Estimated by a model fitted to DFT

{"formula": "α-quartz SiO2", "case": "first-neighbour pair formed by As at a site normally held by Si and an interstitial Fe atom", "xc": "ML-predicted HSE06", "remark": "shallow levels aren't counted", "+3/+2 level, VBM-referenced [eV]": 0.28}